Task: estimate the ML-DFT-r2SCAN result for Hf and W on each other's sites in WHfC2 (P4/mmm) (charge: 0).
Answer: formation energy of a pair of neighbouring anti-site defects -0.28 eV

Q: What does ML-DFT-HSE06 give for Ti2RuO7 (Cmc21, no. 36)?
A: The electronic part of the relative permittivity (ε_el) is 7.29.

Task: estimate the ML-DFT-HSE06 result for the (001) surface of NaV4O8 (C2, no. 5) (from the bulk band edges).
Answer: ionization potential (IP) 4.89 eV

Q: What does ML-DFT-r2SCAN give for Ga35CrN36 (Cm)?
A: The m_h* is 5.0 m₀.

Task: estimate the ML-DFT-r2SCAN result for Co3Pt (P21/m, no. 11).
Answer: plasma energy ħω_p 5.83 eV

Q: What does ML-r2SCAN with HSE06 band edges give for N at the O position in Sr3WO6 (R-3, no. 148) (remark: further charges may be stable)?
A: The (+/0) donor level above the valence band is 1.64 eV.

Task: estimate the ML-DFT-HSE06 result for vanadium on the Zn site in V2Zn5S2O16 (R3m, no. 160) (remark: further charges may be stable).
Answer: (+/0) donor level above the valence band 3.21 eV

Q: What does ML-DFT-r2SCAN give for Zr7N8 (P-3m1)?
A: The K_0 is 228 GPa.

Q: What does ML-r2SCAN+rVV10 give for C4H16N10O6S (P-1, no. 2)?
A: The E_f is -0.46 eV/atom.

Q: What does ML-r2SCAN+rVV10 give for BaNa2CaCd4Ge2Bi2 (P4/mmm)?
A: The G is 24.5 GPa.

Task: estimate the ML-r2SCAN with HSE06 band edges result for a PdSn3 contact to SiGe (100) (remark: this method failed a lab check).
Answer: φ_Bn 0.77 eV

Q: What does ML-DFT-r2SCAN give for SrPtGe2Si (I4mm, no. 107)?
A: The K_0 is 94 GPa.